Estimates for ideal, clean interfaces

Compound, Functional, Remark, Result
La(001) on TaN-ended Ta2N(11−21) (ε-Fe2N structure), ML-predicted r2SCAN+rVV10, "this method has passed no lab check, and failed one on pairs that react", ideal work of separation (W_sep) 2.5 J/m²
I4/mmm TiAl3(101) on I41/amd LuVO4(110), ML-predicted r2SCAN+rVV10, this method failed a lab check: work of separation, separation work 1.9 J/m²
film of fcc Co(100) on trigonal BaSb2O6(10-11), ML-predicted r2SCAN+rVV10, this method failed a lab check: work of separation, separation work 1.8 J/m²
film of tetragonal Nb3Si2(100) on trigonal Ti6O(10-10), ML-predicted r2SCAN+rVV10, -, separation work 4.3 J/m²
film of Mn5Si3-type Y5Si3(0001) on rhombohedral Bi2Se3(0001), ML-predicted r2SCAN+rVV10, this method failed a lab check: work of separation, separation work 2.2 J/m²
film of cubic Laves phase YPt2(110) on tetragonal CuInS2(110), ML-predicted r2SCAN+rVV10, this method failed a lab check: work of separation, separation work 1.9 J/m²
Ti(0001) on a zircon-type YPO4(100) substrate, ML-predicted r2SCAN+rVV10, this method failed a lab check: a work of adhesion's change between two substrates, ideal work of separation (W_sep) 1.6 J/m²
Pm-3m YMg(110) on C2/m Pt3Si(110), ML-predicted r2SCAN+rVV10, -, separation work 3.8 J/m²
film of delafossite PtCoO2(0001) on D03 Fe3Al(100), ML-predicted r2SCAN+rVV10, -, separation work 5.9 J/m²
film of hexagonal V2AlC(0001) on L21 Co2MnGe(100), ML-predicted r2SCAN+rVV10, -, separation work 5.4 J/m²
film of CsCl-type HoHg(100) on tetragonal BaWO4(001), ML-predicted r2SCAN+rVV10, this method failed a lab check: work of separation, separation work 1.6 J/m²
film of tetragonal PdHg(101) on cubic ZrRu(100), ML-predicted r2SCAN+rVV10, -, separation work 3.2 J/m²
film of monoclinic HfTe3(001) on cubic SrPd2(100), ML-predicted r2SCAN+rVV10, -, separation work 1.5 J/m²
film of trigonal HfTe2(0001) on rhombohedral NiCl2(0001), ML-predicted r2SCAN+rVV10, this method failed a lab check: work of separation, separation work 0.2 J/m²
Pm-3n W(110) on Pm-3m LaPb3(100), ML-predicted r2SCAN+rVV10, -, separation work 2.8 J/m²
Fd-3m YPt2(100) on I4/mmm WSi2(110), ML-predicted r2SCAN+rVV10, -, separation work 3.4 J/m²
film of B27-TiB(001) on cubic Laves phase ScNi2(100), ML-predicted r2SCAN+rVV10, -, separation work 4.1 J/m²
P63/mmc Zr3Al3C5(0001) on F-43m InAs(110), ML-predicted r2SCAN+rVV10, this method failed a lab check: work of separation, separation work 1.6 J/m²
film of cubic InSb(110) on orthorhombic Ca3SiO(001), ML-predicted r2SCAN+rVV10, -, separation work 1.3 J/m²
Pm-3m RuAl(111) on P6/mmm ScB2(0001), ML-predicted r2SCAN+rVV10, -, separation work 5.4 J/m²
film of cubic TiN(100) on cubic Fe(100), ML-predicted r2SCAN+rVV10, -, separation work 5 J/m²
film of CsCl-type TbZn(110) on tetragonal Hf2Si(211), ML-predicted r2SCAN+rVV10, -, separation work 2.7 J/m²
film of orthorhombic Ag2SeO4(111) on orthorhombic CrSBr(001), ML-predicted r2SCAN+rVV10, -, separation work 0.3 J/m²
film of cubic V3Si(100) on hexagonal MoC(10-10), ML-predicted r2SCAN+rVV10, -, separation work 5.2 J/m²